- lithium orthotantalate (C2/c), P-on-O substitution (PO), growth conditions most conducive to defect formation: ML-r2SCAN with HSE06 band edges (remark: further charges may be stable) E_form at the VBM (q = +2) -2.27 eV
- barium orthogermanate (Pna21), N-on-O substitution (NO), growth conditions most conducive to defect formation: ML-r2SCAN with HSE06 band edges (remark: further charges may be stable) E_form at the VBM (q = +2) -1.25 eV
- PtPdSr2O6 (R-3), vanadium-on-Pt substitution, growth conditions most conducive to defect formation: ML-r2SCAN with HSE06 band edges (remark: further charges may be stable) E_form at the VBM (q = +2) 0.41 eV
- BaZnBO3F (P-6), S-on-F substitution (SF), growth conditions most conducive to defect formation: ML-r2SCAN with HSE06 band edges (remark: further charges may be stable) E_form at the VBM (q = +2) -0.31 eV
- Cu2K4O3 (P-1), native O interstitial (O_i), growth conditions most conducive to defect formation: ML-r2SCAN with HSE06 band edges (remark: further charges may be stable) E_form at the VBM (q = +2) 1.30 eV
- NbCsB2O6 (Pmn21), Ti-on-Nb substitution (TiNb), growth conditions most conducive to defect formation: ML-r2SCAN with HSE06 band edges (remark: further charges may be stable) E_form at the VBM (q = +2) -1.01 eV
- Bi6ZnO7(PO4)2 (C2), Li on Zn's site, in the growth that favours it most: ML-r2SCAN with HSE06 band edges (remark: further charges may be stable) E_form at the VBM (q = +2) -0.17 eV
- SrSi7N10 (P1), missing Sr atom (VSr), growth conditions most conducive to defect formation: ML-r2SCAN with HSE06 band edges (remark: further charges may be stable) E_form at the VBM (q = +2) 4.64 eV
- Pb2HgSiTe3S (Cm), Si vacancy, in the growth that favours it most: ML-r2SCAN+rVV10 with HSE06 band edges (remark: further charges may be stable) E_form at the VBM (q = +2) 1.00 eV
- cadmium metaphosphate (C2/m), native Cd interstitial (Cd_i), growth conditions most conducive to defect formation: ML-r2SCAN with HSE06 band edges (remark: further charges may be stable) E_form at the VBM (q = +2) -3.89 eV
- Zn3TeS2 (Cc), native S interstitial (S_i), growth conditions most conducive to defect formation: ML-r2SCAN+rVV10 with HSE06 band edges (remark: further charges may be stable) E_form at the VBM (q = +2) 2.42 eV
- NaW2O9As (P212121), Nb-on-W substitution (NbW), growth conditions most conducive to defect formation: ML-r2SCAN with HSE06 band edges (remark: further charges may be stable) E_form at the VBM (q = +2) -0.32 eV